Values estimated by a neural network for known or invented materials:

Calculations on the point defect N$_{O}$ in Ge(TeO$_{3}$)$_{2}$ (space group P2$_{1}$/c) with ML-HSE06 hybrid DFT (remark: further charges may be stable) yield a (0/-) thermodynamic transition level below the conduction band edge of 3.3 eV.

Calculations on the point defect Al$_{Ba}$ in BaAl$_{4}$S$_{7}$ (barium aluminum sulfide) (space group Pmn2$_{1}$) with ML-DD-RSH-CAM (remark: further charges may be stable) yield a (0/-) thermodynamic transition level below the conduction band edge of 1.7 eV.

With ML-r2SCAN with HSE06 band edges, we obtain for Si on S's site in Mg2SiS4 (space group Pnma) (remark: further charges may be stable) a (0/-) thermodynamic transition level below the conduction band edge of 1.4 eV.

With ML-DD-RSH-CAM, we obtain for the point defect As$_{Se}$ in Th$_{2}$Se$_{5}$ (thorium selenide) (space group Pbcn) (remark: further charges may be stable) a (0/-) thermodynamic transition level below the conduction band edge of 1.4 eV.

With ML-r2SCAN with HSE06 band edges, we obtain for the point defect Ge$_{N}$ in Ga$_{2}$AlN$_{3}$ (gallium aluminum nitride) (space group Imm2) (remark: further charges may be stable) a (0/-) thermodynamic transition level below the conduction band edge of 1.4 eV.

With ML-DD-RSH-CAM, we obtain for the point defect Vac$_{Li}$ in Li$_{2}$ZnSe$_{2}$ (lithium zinc selenide) (space group P3m1) (remark: further charges may be stable) a (0/-) thermodynamic transition level below the conduction band edge of 2.3 eV.

With ML-r2SCAN with HSE06 band edges, we obtain for the point defect Se$_{F}$ in NaLiSbPF$_{12}$ (space group C2/c) (remark: further charges may be stable) a (0/-) thermodynamic transition level below the conduction band edge of 2.2 eV.

Calculations on the point defect S$_{Ge}$ in Li$_{2}$BeGeS$_{4}$ (space group I$\bar{4}$) with ML-r2SCAN with HSE06 band edges (remark: further charges may be stable) yield a (0/-) thermodynamic transition level below the conduction band edge of 1.3 eV.

With ML-DD-RSH-CAM, we obtain for the point defect N$_{O}$ in Ca$_{2}$Al$_{2}$Hf$_{2}$O$_{9}$ (calcium aluminum hafnium oxide) (space group Pbcn) (remark: further charges may be stable) a (0/-) thermodynamic transition level below the conduction band edge of 4.9 eV.

With ML-r2SCAN with HSE06 band edges, we obtain for the point defect H$_{C}$ in C$_{16}$H$_{18}$NO$_{3}$P (space group P$\bar{1}$) (remark: further charges may be stable) a (0/-) thermodynamic transition level below the conduction band edge of 1.5 eV.

Calculations on the point defect Y$_{Si}$ in niocalite (Ca$_{7}$NbSi$_{4}$O$_{17}$F) with ML-DD-RSH-CAM (remark: further charges may be stable) yield a (0/-) thermodynamic transition level below the conduction band edge of 4.8 eV.

With ML-HSE06 hybrid DFT, we obtain for C on P's site in RhP2 (space group P21/c) (remark: further charges may be stable) a (0/-) thermodynamic transition level below the conduction band edge of 0.8 eV.

Calculations on the point defect Fe$_{Te}$ in TeO$_{2}$ (space group P2$_{1}$2$_{1}$2$_{1}$) with ML-HSE06 hybrid DFT (remark: further charges may be stable) yield a (0/-) thermodynamic transition level below the conduction band edge of 3.5 eV.

Calculations on the point defect Sb$_{Ge}$ in Si$_{2}$GeSe$_{6}$ (space group P$\bar{4}$) with ML-HSE06 hybrid DFT (remark: further charges may be stable) yield a (0/-) thermodynamic transition level below the conduction band edge of 1.1 eV.

With ML-HSE06 hybrid DFT, we obtain for the point defect Vac$_{Rb}$ in RbIn$_{3}$Al$_{4}$Se$_{8}$ (rubidium indium aluminum selenide) (space group P1) (remark: further charges may be stable) a (0/-) thermodynamic transition level below the conduction band edge of 1.7 eV.

With ML-r2SCAN with HSE06 band edges, we obtain for Si on B's site in Sr3B2S6 (space group C2/c) (remark: further charges may be stable) a (0/-) thermodynamic transition level below the conduction band edge of 1.1 eV.

With ML-DD-RSH-CAM, we obtain for the point defect N$_{O}$ in LaOF (space group P4/nmm) (remark: further charges may be stable) a (0/-) thermodynamic transition level below the conduction band edge of 4.7 eV.

With ML-DD-RSH-CAM, we obtain for the point defect Vac$_{F}$ in BaSr$_{2}$AlO$_{4}$F (space group I4/mcm) (remark: further charges may be stable) a (0/-) thermodynamic transition level below the conduction band edge of 1.9 eV.

With ML-r2SCAN with HSE06 band edges, we obtain for the point defect Vac$_{Na}$ in Na$_{2}$W$_{2}$O$_{7}$ (sodium tungsten oxide) (space group P$\bar{1}$) (remark: further charges may be stable) a (0/-) thermodynamic transition level below the conduction band edge of 3.7 eV.

Calculations on the point defect N$_{O}$ in SrCu$_{2}$O$_{2}$ (strontium copper oxide) (space group I4$_{1}$/amd) with ML-r2SCAN with HSE06 band edges (remark: further charges may be stable) yield a (0/-) thermodynamic transition level below the conduction band edge of 1.9 eV.

Calculations on the point defect H$_{i}$ in Sr$_{4}$RhTaO$_{8}$ (strontium rhodium tantalum oxide) (space group Cmmm) with ML-HSE06 hybrid DFT (remark: further charges may be stable) yield a (0/-) thermodynamic transition level below the conduction band edge of 1.0 eV.

Calculations on the point defect Zn$_{i}$ in Au$_{3}$SnP$_{7}$ (gold tin phosphide) (space group P2$_{1}$/m) with ML-r2SCAN with HSE06 band edges (remark: further charges may be stable) yield a (0/-) thermodynamic transition level below the conduction band edge of 0.0 eV.

Calculations on the point defect P$_{i}$ in Rb$_{3}$BP$_{2}$ (space group C2/c) with ML-HSE06 hybrid DFT (remark: further charges may be stable) yield a (0/-) thermodynamic transition level below the conduction band edge of 1.3 eV.

Calculations on interstitial H in CaF2 (space group Fm-3m) with ML-HSE06 hybrid DFT (remark: further charges may be stable) yield a (0/-) thermodynamic transition level below the conduction band edge of 3.3 eV.